Surrogate-model predictions

Calculations on PtCoO2(0001) (R-3m)/ZnTiO3(10-14) (R-3) with ML-predicted r²SCAN+rVV10 (remark: this method failed a lab check: work of separation) yield a work of separation of 2.61 J/m².

With ML-predicted r²SCAN+rVV10, we obtain for Pm-3m Ba3SnO(100) on P-3m1 Sb2Te(0001) a work of separation of 1.29 J/m².

Calculations on AuSn(10-11) (P6_3/mmc)/NaBr(100) (Fm-3m) with ML-predicted r²SCAN+rVV10 (remark: this method failed a lab check: work of separation) yield a work of separation of 0.4 J/m².

With ML-predicted r²SCAN+rVV10, we obtain for FeNi3(110) (Pm-3m)/BAs(110) (F-43m) (remark: this method failed a lab check: work of separation) a work of separation of 3.58 J/m².

Calculations on Ni2Ge(101) (Pnma)/MnBi(10-10) (P6_3/mmc) with ML-predicted r²SCAN+rVV10 yield a work of separation of 1.9 J/m².

Calculations on Ac(100) (Fm-3m)/IrO2(110) (P4_2/mnm) with ML-predicted r²SCAN+rVV10 yield a work of separation of 4.42 J/m².

With ML-predicted r²SCAN+rVV10, we obtain for PtSi(100) (Pnma)/Ti3AlC2(0001) (P6_3/mmc) a work of separation of 4.4 J/m².

With ML-predicted r²SCAN+rVV10, we obtain for ZrTe5(010) (Cmcm)/Zn(10-10) (P6_3/mmc) a work of separation of 0.33 J/m².

With ML-predicted r²SCAN+rVV10, we obtain for PdHg(110) (P4/mmm)/PtGe(011) (Pnma) a work of separation of 2.01 J/m².

Calculations on MgAu(110) (Pm-3m)/Sr2Nb2O7(010) (Cmc2_1) with ML-predicted r²SCAN+rVV10 (remark: this method failed a lab check: work of separation) yield a work of separation of 0.81 J/m².

With ML-predicted r²SCAN+rVV10, we obtain for RuAl(100) (Pm-3m)/TiNiSn(110) (F-43m) (remark: this method failed a lab check: work of separation) a work of separation of 4.66 J/m².

With ML-predicted r²SCAN+rVV10, we obtain for AgScSe2(0001) (P-3m1)/Ag3PS4(010) (Pmn2_1) a work of separation of 0.84 J/m².

Calculations on MgBr2(0001) (P-3m1)/BaI2(001) (Pnma) with ML-predicted r²SCAN+rVV10 yield a work of separation of 0.16 J/m².

Calculations on Ba2ZnN2(110) (I4/mmm)/CaF2(111) (Fm-3m) with ML-predicted r²SCAN+rVV10 yield a work of separation of 0.53 J/m².

With ML-predicted r²SCAN+rVV10, we obtain for ZnO(11-20) (P6_3mc)/CaPdF6(01-12) (R-3) a work of separation of 1.01 J/m².

Calculations on TaSb2(10-1) (C2/m)/Pt(111) (Fm-3m) with ML-predicted r²SCAN+rVV10 yield a work of separation of 2.49 J/m².